Estimates, from a fitted model

ML-estimated hardness [GPa]
MnSnIr0.85Pt0.15: 4.99
Tl2Ge(BS3)2: 1.54
Ta1.5Mn1.5: 9.1
SAu (space group Fm-3m): 1.02
LiClO3: 1.62
Cu2Sn2Zr: 3.71
CeFe5Sn2 (space group P63/mmc): 4.72
Pt0.396Rh0.594Pd0.08Se2: 2.08
Ta0.76W0.24C: 15.5
Co2Mo: 8.6
YBe3B: 11.6
Mo5SiCu2: 11.4
GdIr6P6: 12.9
TlP: 2.23
Sb1.32As0.68: 1.06
TaTiZr: 2.92